Q: What does ML-DFT-HSE06 give for IrLuO₆Sr₂ [#225]?
A: The estimated energy gap is 0.50 eV.

Task: estimate the ML-HSE06 with spin-orbit coupling result for AuSTe₂Y₄ [#10].
Answer: estimated energy gap 0.00 eV

Task: estimate the ML-DFT-HSE06 result for Pb₂SnSrTe₄ [#123].
Answer: estimated energy gap 0.73 eV

Task: estimate the ML-DD-r2SCANH with spin-orbit coupling result for Al₈BaCsLaMg₈N₁₆Sr [#82].
Answer: estimated energy gap 4.08 eV

Task: estimate the ML-DD-RSH-CAM with spin-orbit coupling result for La3InO6 [P21/c].
Answer: estimated energy gap 6.41 eV

Q: What does ML-DFT-HSE06 give for MgNi₃Te₄ [#160]?
A: The estimated energy gap is 0.00 eV.

Q: What does ML-DFT-HSE06 give for Ca₂O₈Zr₃ [#166]?
A: The estimated energy gap is 5.32 eV.

Q: What does ML-DFT-HSE06 give for W11MoO36 [F-43m]?
A: The estimated energy gap is 2.86 eV.

Task: estimate the ML-DFT-HSE06 result for O₆SbSiTa [#5].
Answer: estimated energy gap 4.34 eV

Task: estimate the ML-QSGW result for CsHfKO₃ [#63].
Answer: estimated energy gap 7.57 eV

Task: estimate the ML-DFT-HSE06 result for Y7PtSe5 [Cmcm].
Answer: estimated energy gap 0.00 eV

Task: estimate the ML-DFT-HSE06 result for O₄RhSb [#74].
Answer: estimated energy gap 2.84 eV

Task: estimate the ML-DFT-HSE06 result for Ga₄SnSr₄Te₁₂ [#114].
Answer: estimated energy gap 1.22 eV

Q: What does ML-DFT-HSE06 give for CdHgSe₈Sn₂Zn₂ [#2]?
A: The estimated energy gap is 1.49 eV.

Task: estimate the ML-GW (G0W0 from HSE06) result for AgAl₂KTe₄ [#82].
Answer: estimated energy gap 2.98 eV

Task: estimate the ML-GW (G0W0 from HSE06) result for CrCu₂Te₄ [#12].
Answer: estimated energy gap 0.13 eV

Task: estimate the ML-DFT-HSE06 result for CoOs₂Re₄Zn [#63].
Answer: estimated energy gap 0.00 eV

Task: estimate the ML-DFT-HSE06 result for Hg5Bi4Se [I-4].
Answer: estimated energy gap 0.00 eV

Task: estimate the ML-DD-r2SCANH with spin-orbit coupling result for Cs₆F₃₅INbTa₅ [#1].
Answer: estimated energy gap 6.86 eV

Q: What does ML-DFT-HSE06 give for Fr3CsBi4Cl16 [C2/m]?
A: The estimated energy gap is 3.83 eV.

Q: What does ML-DFT-HSE06 give for CrNb₄S₁₀ [#8]?
A: The estimated energy gap is 0.00 eV.

Task: estimate the ML-DFT-HSE06 result for GaAt3 [C2/m].
Answer: estimated energy gap 1.83 eV

Q: What does ML-DD-RSH-CAM with spin-orbit coupling give for Cs₅PaS₅ [#5]?
A: The estimated energy gap is 4.05 eV.

Q: What does ML-DFT-HSE06 give for BaMo₂O₇ [#123]?
A: The estimated energy gap is 1.73 eV.

Q: What does ML-DFT-HSE06 give for CuF₆Mn [#225]?
A: The estimated energy gap is 2.47 eV.

Task: estimate the ML-DFT-HSE06 result for BeNb₂O₆ [#15].
Answer: estimated energy gap 4.59 eV

Q: What does ML-DFT-HSE06 give for Sc2Hf2O7 [C2/m]?
A: The estimated energy gap is 6.22 eV.

Q: What does ML-DD-r2SCANH with spin-orbit coupling give for C₂H₁₈F₆N₈O₂Si [#2]?
A: The estimated energy gap is 9.65 eV.

Task: estimate the ML-DFT-HSE06 result for BaPtSe₄Ti₂ [#4].
Answer: estimated energy gap 0.69 eV

Q: What does ML-DFT-HSE06 give for Cd2TeSe [R3m]?
A: The estimated energy gap is 1.04 eV.

Task: estimate the ML-DFT-HSE06 result for Ba₂Cu₂FeLaO₇ [#123].
Answer: estimated energy gap 2.11 eV

Task: estimate the ML-GW (G0W0 from r2SCAN) result for AlSe₃Ti [#19].
Answer: estimated energy gap 0.81 eV